Predictions of a model fitted to DFT for known or invented materials (not simulated directly).

We ran ML-r2SCAN+U on BaLaCoNbO6 (P1) and found that its mean electron effective mass is 4.5 m_e.
We ran ML-r2SCAN meta-GGA on NbB2 on ZnS(110) and found that its interface energy is 0.99 J/m².
When non-crystalline 91.3HfO2·8.7Y2O3 is calculated with ML-r2SCAN+rVV10 (remark: a learned potential made the glass), the formation energy is -3.76 eV/atom.
When non-crystalline Ge60Si14Se21S5 is calculated with ML-HSE06 hybrid DFT (remark: a learned potential made the glass), the predicted gap without tail states is 1.63 eV.
We ran ML-HSE06 with spin-orbit coupling where it matters, over all directions on ordered Sc0.5In0.5N (Pmc21, #26) and found that its mean electron effective mass is 0.31 m_e.
When Ga3Ge2Rh3 (P-1, #2) is calculated with ML-r2SCAN meta-GGA, the predicted band gap is 0.00 eV.
When PtGe11O24 (C2/c, #15) is calculated with ML-r2SCAN meta-GGA (remark: without LO-TO splitting), the highest zone-center phonon frequency is 853 cm-1.
When non-crystalline As59Te41 is calculated with ML-r2SCAN+rVV10 (remark: a learned potential made the glass), the density is 5.26 g/cm³.
We ran ML-r2SCAN+rVV10 on CuZn(110) on SrF2(110) (fluorite structure) (remark: this method failed a lab check) and found that its work of separation is 0.43 J/m².
We ran ML-r2SCAN+D3 on non-crystalline Ge25As20Te36S19 (remark: a learned potential made the glass) and found that its predicted gap without tail states is 1.17 eV.
We ran ML-r2SCAN+rVV10 with HSE06 band edges on C2/m As2Te3(201) on P21/c La2SiO5(010) and found that its valence offset (film less substrate) is 2.09 eV.
When Rb6Te2O9 (C2/c, #15) is calculated with ML-r2SCAN meta-GGA, the predicted band gap is 2.29 eV.
We ran ML-r2SCAN+U on HoCoB5O10 (P21/c, #14) and found that its formation energy is -2.78 eV/atom.
We ran ML-r2SCAN meta-GGA on SrNb2O6 (Pbcn, #60) and found that its bulk modulus is 107 GPa.
We ran ML-r2SCAN+rVV10 on non-crystalline 53.3La2O3-13.3B2O3-26.7HfO2-6.7BaO (mol%) (remark: a learned potential made the glass) and found that its density is 6.33 g/cm³.
When non-crystalline Hf0.56La0.33Al0.11O1.273N0.338 is calculated with ML-r2SCAN with HSE06's shift (remark: a learned potential made the glass; this method failed a lab check), the predicted Tauc gap is 3.89 eV.